Estimates, from a fitted model

compound | ML-estimated band-gap energy [eV]
Sr2.92Ba0.08Bi2Te2S4 is 0.90
InS0.95O0.05 is 1.87
Ti0.01V0.99O2 is 0.60
Li2CaGe0.99Si0.01O4 is 5.98
CuBi0.08P1.92 (P2_1/c, No. 14) is 1.28
Bi0.05K0.95AsSe2 is 1.65
Ca1.2Zn0.8NiMoS6 is 1.29
Cd0.96Mg0.04Te is 1.60
LiSb(PSe3)2 is 1.74
Zn0.96Mn0.04MoO4 is 3.48
Cs12H15TeO2 is 3.42
Na2Sn2Hg3S7.6O0.4 is 2.43
SrLiN is 1.41
H2ZrTeS6 (R3, No. 146) is 2.04
Li4Sn0.92Ge0.08Te4 is 1.32
CdFAg0.8Bi1.2Se3 is 1.08
SrMn2B2O6 is 4.10
Gd2Mo4O11 is 0.97
Zn3(SeI)2 is 3.11
Rb2LiBiCl6 is 3.33
GdFe4P11.76Te0.24 is 0.20
La1.7Pr0.3CaPtO6 is 2.24
KSbSeCl4 is 2.45
Sc4Al3Si5Ag3O22 is 4.71
Al0.48In0.52P is 2.30
KInSn2Se6 is 1.82
Ba3Ho2P4S15.85Se0.15 is 3.20
ordered Mg0.5Cd0.5S is 3.52
Rb2Na3WI9 is 1.69
InSe0.37Te0.63 is 0.59
Al0.13In0.87P is 1.68
BiSeCl is 1.52